Machine-learning estimates, not calculations

1. trigonal SnSe2(0001) with an orthorhombic BaZnOS(001) overlayer: ML-r²SCAN+rVV10 interfacial work of separation 0.35 J m⁻²
2. cubic Si(110) with a tetragonal Ti2N(110) overlayer: ML-r²SCAN+rVV10 (remark: this method failed a lab check: work of separation) interfacial work of separation 4.32 J m⁻²